Cu₂Ag₅Mn₄ [C2/m, no. 12]; ML-r²SCAN; absorptive part of the interband relative permittivity at 0.5 eV 85
MgCrB₄ [I-4m2, no. 119]; ML-r²SCAN; absorptive part of the interband relative permittivity at 0.5 eV 27
Pd₅Rh₄Ga [P4/mmm, no. 123]; ML-r²SCAN; absorptive part of the interband relative permittivity at 0.5 eV 161
Sr₂Au₃Ga [Pmm2, no. 25]; ML-r²SCAN; absorptive part of the interband relative permittivity at 0.5 eV 49